At the ML-r2SCAN level, a film of TiSb$_2$ on 6H-SiC (0001) shows an interfacial energy of 1.7 J m⁻².

At the ML-HSE06 level, amorphous germanium-silicon-tellurium (27 at.% Ge, 7 at.% Si and 66 at.% Te) (remark: a learned potential made the glass) shows a predicted E$_g$ excluding tail states of 1.3 eV.

At the ML-r2SCAN+rVV10 level, amorphous Si-La-Zr-O (cation ratio Si:La:Zr = 46:33:21) (remark: a learned potential made the glass) shows a volumetric mass density of 4.5 g/cm3.

According to ML-r2SCAN+rVV10, trigonal Te$_2$SO$_9$(11$\bar{2}$6) surface (P$\bar{3}$c1) has an ionization energy of 7.8 eV.

At the ML-r2SCAN level, amorphous HfO$_2$ covered by Pd$_3$Mo (remark: a learned potential made the glass) shows a work of adhesion W$_{ad}$ for rigid separation of 1.4 J m⁻².

At the ML-r2SCAN+rVV10 level, W (110) in contact with Mo$_2$N (001) (anti-anatase structure) (remark: this method failed a lab check) shows a work of separation of 4.5 J m⁻².

At the ML-r2SCAN level, a dilute Zn solute in Al (P4132) shows a dissolution energy from the elemental solute of 0.2 eV.

At the ML-r2SCAN+rVV10 level, amorphous Hf81Sc19 oxynitride with 50% N (remark: a learned potential made the glass) shows a Young's modulus of elasticity of 161 GPa.

According to ML-r2SCAN, cubic Li$_2$CoAl (F$\bar{4}$3m) has a formation energy of 0.0 eV/atom.

According to an ML model of a learned potential, amorphous germanium-silicon-antimony-selenium (24 at.% Ge, 14 at.% Si, 20 at.% Sb and 42 at.% Se) has a volumetric mass density of 4.4 g/cm3.

At the ML-r2SCAN+rVV10 with HSE06 band edges level, Al3Sc(111) on Al2O3(01−12) (corundum structure) shows an E$_c$ − E$_F$ at the interface of 3.5 eV.

According to ML-r2SCAN, Lu11Pd4Au9 (Cmmm) has a formation energy of -0.9 eV/atom.

At the ML-r2SCAN and r2SCAN+rVV10 level, rhombohedral platinum tribromide (R$\bar{3}$) shows an electronic dielectric constant of 7.7.

According to ML-r2SCAN+rVV10, triclinic C$_{18}$H$_{10}$FeN$_4$ (P$\bar{1}$) has a formation energy of 0.1 eV/atom.

According to ML-r2SCAN, quasi-harmonic to first order, orthorhombic SrTb$_2$MgO$_5$ (Pnma) has a direction-averaged linear expansion coefficient α$_L$(300 K) computed with the r2SCAN functional of 11 ×10⁻⁶ K⁻¹.

At the ML-r2SCAN+rVV10 level, amorphous Bi50Zr37Ge13 oxide (remark: a learned potential made the glass) shows a volumetric mass density of 7.0 g/cm3.